Estimates for ideal, clean interfaces

1. rhombohedral NiS(11-20) deposited on hexagonal NdGa2(10-11): ML-estimated r2SCAN+rVV10 work of interfacial separation 2.1 J m-2
2. orthorhombic CaSnO3(100) deposited on rhombohedral NaLuS2(10-14): ML-estimated r2SCAN+rVV10 work of interfacial separation 1.1 J m-2
3. cubic PdCu3(100) deposited on tetragonal MoSi2(001): ML-estimated r2SCAN+rVV10 work of interfacial separation 3.9 J m-2
4. tetragonal AlGaAs2(112) [zincblende (110)] deposited on tetragonal CdSiAs2(110): ML-estimated r2SCAN+rVV10 work of interfacial separation 1.6 J m-2
5. monoclinic Ni3Sn4(001) deposited on rutile-type IrO2(100): ML-estimated r2SCAN+rVV10 work of interfacial separation 2.2 J m-2
6. RuAl(110)/SrSnO3(001) (orthorhombic perovskite type) interface: ML-estimated r2SCAN+rVV10 (remark: this method failed a lab check: a work of adhesion's change between two substrates) work of separation (WoS) 2.4 J m-2
7. cubic ZnTe(100) deposited on cubic GaN(110): ML-estimated r2SCAN+rVV10 work of interfacial separation 1 J m-2
8. CrSi2-type TaGe2(10-10) deposited on cubic RuSi(110): ML-estimated r2SCAN+rVV10 (remark: this method failed a lab check: work of separation) work of interfacial separation 3.5 J m-2
9. monoclinic NbSb2(10-1) deposited on tetragonal Sn(101): ML-estimated r2SCAN+rVV10 work of interfacial separation 0.9 J m-2
10. orthorhombic Cu3Sn(001) deposited on cubic CaSe(100): ML-estimated r2SCAN+rVV10 (remark: this method failed a lab check: work of separation) work of interfacial separation 0.6 J m-2
11. orthorhombic SrCaSi(100) deposited on cubic antiperovskite Ca3PN(100): ML-estimated r2SCAN+rVV10 work of interfacial separation 1.3 J m-2
12. orthorhombic LaScO3(001) deposited on cubic MgAl2O4(110): ML-estimated r2SCAN+rVV10 work of interfacial separation 2.7 J m-2
13. cubic LaMg2(100) deposited on t-ZrO2(101): ML-estimated r2SCAN+rVV10 (remark: this method failed a lab check: work of separation) work of interfacial separation 1.3 J m-2
14. hcp Er(10-10) deposited on orthorhombic Y3Ge5(011): ML-estimated r2SCAN+rVV10 work of interfacial separation 2.7 J m-2
15. P4/mmm SrNb4O6(001) on Cmcm VB(010): ML-estimated r2SCAN+rVV10 work of interfacial separation 4.3 J m-2
16. Pd(001)/Li2CO3(001) (zabuyelite type) interface: ML-estimated r2SCAN+rVV10 (remark: this method failed a lab check: a work of adhesion's change between two substrates) work of separation (WoS) 0.6 J m-2
17. hexagonal C(0001) deposited on face-centered cubic Pt(100): ML-estimated r2SCAN+rVV10 work of interfacial separation 0.6 J m-2
18. tetragonal Nb21S8(110) deposited on bct In(101): ML-estimated r2SCAN+rVV10 work of interfacial separation 2.9 J m-2
19. orthorhombic Ti6Ge5(010) deposited on cubic Nb3Ge(100): ML-estimated r2SCAN+rVV10 work of interfacial separation 4 J m-2
20. P4/mmm MnPt(110) on P4mm BaTiO3(110): ML-estimated r2SCAN+rVV10 (remark: this method failed a lab check: work of separation) work of interfacial separation 1.5 J m-2
21. cubic PdCu3(110) deposited on cubic VN(100): ML-estimated r2SCAN+rVV10 work of interfacial separation 2.1 J m-2
22. orthorhombic Ba2In2O5(100) deposited on orthorhombic SiSe2(010): ML-estimated r2SCAN+rVV10 work of interfacial separation 1.4 J m-2
23. cubic ScPt(110) deposited on bixbyite-type Pr2O3(110): ML-estimated r2SCAN+rVV10 (remark: this method failed a lab check: work of separation) work of interfacial separation 1.5 J m-2
24. cubic YPt3(100) deposited on hexagonal TaSi2(0001): ML-estimated r2SCAN+rVV10 work of interfacial separation 4.9 J m-2